crystal & space group & system & theory & remark & result \\
\hline
Ca2ZrS4 & I4/mmm & S migration by the vacancy mechanism, charge: -2, path: the easiest & ML-r2SCAN+rVV10 on a learned potential's paths & - & migration barrier E$_{m}$ 0.7 eV \\
Rh in contact with GaSb(110) & - & - & ML-r2SCAN meta-GGA & - & specific interfacial energy -0.4 J/m^2 \\
TaN(100) [Fm$\bar{3}$m] contact on Na$_{2}$Se(111) [Fm$\bar{3}$m] & - & - & ML-r2SCAN+rVV10 with HSE06 band edges & this method failed a lab check & electron injection barrier 0.3 eV \\
Cu2FeSbO6 & P4/nnc & - & ML-r2SCAN+U and HSE06 & - & low-frequency dielectric constant 13 \\
W$_{2}$InZr$_{8}$C$_{5}$ & P2/c & - & ML-r2SCAN meta-GGA & - & modulus of rigidity (G) 99 GPa \\
MgSbS2Cl & C2/m & - & ML-r2SCAN+rVV10 & - & conduction-band effective mass 0.5 mₑ \\
Mn$_{7}$W$_{6}$(10$\bar{1}$1) surface & R$\bar{3}$m & - & ML-r2SCAN meta-GGA & - & electron work function 4.3 eV \\
GeSeS & P3m1 & Bi on Ge's site & ML-HSE06 hybrid DFT & further charges may be stable & (+/0) charge transition level above the VBM 0.5 eV \\
Si$_{1-x}$Ge$_{x}$ (x = 0.46875)/In$_{0.875}$Ga$_{0.125}$As$_{0.1875}$P$_{0.8125}$ grown on Si$_{0.25}$Ge$_{0.75}$(110) & - & - & ML-HSE06+SOC & this method failed a lab check & VBM of the first layer relative to the second layer 0.2 eV \\
MoZn$_{2}$RbF$_{8}$ & R$\bar{3}$ & - & ML-r2SCAN+U & - & hole effective mass 17 mₑ \\
amorphous As84Ti12Mg4 oxide & - & - & ML-r2SCAN+rVV10 & a learned potential made the glass & energy of formation ΔE$_{f}$ -1.7 eV atom⁻¹ \\
Lu$_{8}$Sr$_{11}$BaO$_{24}$(001) surface & C2/m & - & ML-r2SCAN+U & - & ionisation energy 3.5 eV \\
amorphous Ag73Zn15Bi12 oxide & - & - & ML-r2SCAN meta-GGA & a learned potential made the glass & static dielectric constant 18 \\
NbFeSr$_{4}$O$_{8}$(100) surface & Cmmm & - & ML-r2SCAN meta-GGA & - & E$_{surf}$ 0.9 J/m^2 \\
Ti$_{3}$Sc$_{6}$TeO$_{18}$ & P1 & antisite tellurium on the titanium sublattice (TeTi), growth conditions giving the lowest defect formation energy & ML-r2SCAN with HSE06 band edges & further charges may be stable & formation energy with the Fermi level at midgap 0.5 eV \\
monolayer SnS on a W(110) electrode & - & - & ML-r2SCAN+rVV10 & - & unrelaxed work of separation W$_{sep}$ 3.8 J/m^2 \\
TlZnP3O9 & Pbcm & - & ML-r2SCAN+rVV10 & - & predicted band gap 5.0 eV \\
NpY$_{2}$CSe$_{2}$Br$_{4}$ & C2/m & - & ML-HSE06 hybrid DFT & - & predicted band gap 1.8 eV \\
Au(001) coating on SnO$_{2}$(101) & - & - & ML-r2SCAN+rVV10 with HSE06 band edges & - & electron injection barrier 0.1 eV \\
Fe$_{3}$Mg$_{8}$LaCaO$_{14}$ & P2$_{1}$/c & - & ML-r2SCAN+U & - & conduction-band effective mass 7 mₑ \\
Bi$_{6}$In$_{2}$Sr$_{5}$(100) surface & Pbam & - & ML-r2SCAN+rVV10 & - & E$_{surf}$ 0.6 J/m^2 \\
K2Mg3SiP4 & Ibam & O on K's site & ML-r2SCAN+rVV10 with HSE06 band edges & further charges may be stable & (+/0) charge transition level above the VBM 0.6 eV \\
NdInN2 & Pmmn & - & ML-r2SCAN meta-GGA & - & modulus of rigidity (G) 67 GPa \\
monolayer InSe on a HfN(100) electrode & - & - & ML-r2SCAN+rVV10 & - & unrelaxed work of separation W$_{sep}$ 2.2 J/m^2 \\